ML estimates for known or invented materials (not simulated directly)

compound  symmetry  functional  absorption coefficient at 589 nm from direct transitions [per μm]
Re(HgO4)F  P-1  ML-r²SCAN+U shifted to the HSE06 gap  0